Surrogate-model predictions

According to surrogate HSE06, a complex of Al in place of one Si atom and a Sn atom occupying a C site in 4H-SiC (remark: shallow levels aren't counted) has a ε(0/-1) − E_V of 1.62 eV. At the surrogate HSE06 level, the Ca_Si-F_i pair in low quartz (SiO2) (remark: shallow levels aren't counted) shows a location of ε(-2/-3) above the valence band edge of 4.45 eV. According to ML-HSE06, P substituting for Zr and a single O vacancy on neighbouring sites in baddeleyite (ZrO2) (remark: shallow levels aren't counted) has a ε(+3/+1) above the valence band maximum of 3.59 eV. According to surrogate HSE06, a complex of an extra, interstitial Cr atom and a H interstitial in θ-Al2O3 (remark: shallow levels aren't counted) has an energy of the +4/+3 transition above the valence band top of 0.57 eV. According to ML-estimated HSE06, a nearest-neighbor pair of a Na_i interstitial and a Nb_Hf substitution in monoclinic HfO2 (remark: shallow levels aren't counted) has a transition level above valence band (+2/+1) of 3.49 eV. At the ML-estimated HSE06 level, an O interstitial beside interstitial Na in wurtzite AlN (remark: shallow levels aren't counted) shows a +1/-1 level, VBM-referenced of 2.6 eV. At the ML-predicted HSE06 level, a complex of a C_i interstitial and a Li atom at an interstitial site in silicon (remark: shallow levels aren't counted) shows a transition level above valence band (+1/0) of 0.52 eV. At the ML-predicted HSE06 level, the Na_Ge-V_Ge pair in quartz-type GeO2 (remark: shallow levels aren't counted) shows a -1/-2 ionization level above the VBM of 3.48 eV. According to ML-predicted HSE06, Fe replacing a Ga atom next to an Y_Ga substitution in beta-Ga2O3 (remark: shallow levels aren't counted) has a E(+1/0) − E_VBM of 0.78 eV. According to ML-HSE06, Re in place of one Mg atom beside Al substituting for Mg in rock-salt MgO (remark: shallow levels aren't counted) has a transition level above valence band (-1/-2) of 6.49 eV. At the surrogate HSE06 level, the La_Zr-Ti_Zr pair in HfZrO4 in Pc (an ordered alloy) (remark: shallow levels aren't counted) shows a +1/0 level relative to the VBM of 0.62 eV. According to surrogate HSE06, a single Ba atom replacing In with a single Zn atom replacing In as its nearest neighbour in bixbyite In2O3 in Ia-3 (remark: shallow levels aren't counted) has a transition level above valence band (-1/-2) of 1.57 eV.